Machine-learning estimates, not calculations

We ran estimated DFT-HSE06 on Nb on Hf's site next to Nb on Hf's site in monoclinic HfO2 (space group P21/c) and found that its pairing energy (Nb_Hf[1−] + Nb_Hf[0] → (Nb_Hf-Nb_Hf)[1−], energy released on pairing) is 0.2 eV.